Predictions of a model fitted to DFT for known or invented materials.

compound; space group; case; method; remark; result
CuSO3F2; P21/m; (10-1) surface; ML-r2SCAN; -; occupied surface-state energy relative to the VBM 0.13 eV
RhSn7O16; R-3; -; ML-r2SCAN; -; mean sound velocity v_m 4.2 km/s
Ca3Si24Ni2Ge3Ir3; I-4m2; -; ML-r2SCAN; -; bulk modulus B 112 GPa
RaPdF4; I4/mcm; at T = 300 K; ML-r2SCAN; -; κ_L at 100 nm grain size 1.7 W m-1 K-1
LaAc(BO3)2; C2/c; at T = 300 K; ML-r2SCAN; -; median heat-carrier lifetime 5 ps
Ta(110) on Mo2N(101) (anti-anatase structure); -; -; ML-r2SCAN+rVV10; this method failed a lab check; equilibrium wetting angle θ_eq 43 °
Na3FeSe3; P21/c; -; ML-r2SCAN; -; vibrational Helmholtz energy A_vib at 50 K 25 meV per atom
La6Zn3CuAg8; C2/m; -; ML-r2SCAN; -; ħω_p (intraband, unscreened) 3.1 eV
CaHfAl2Re2IrRu; Amm2; -; ML-r2SCAN; -; ω_p,max 3.8 eV
ZrTa3TiMnN3; I4/mmm; -; ML-r2SCAN; -; spin-wave bandwidth 283 meV
rhenium (0001) on an O-terminated delafossite-structured PtCoO2 (01−11) substrate; -; -; ML-r2SCAN+rVV10; this method failed a lab check; adhesion work (no more than twice the surface energy of the metal) 3.1 J m⁻²
Fe3Al2Si4 (010) grown on ruthenium ditelluride (110), coincidence cell 3; -; -; ML-r2SCAN+rVV10; -; smallest cross-interface atomic separation 2.4 Å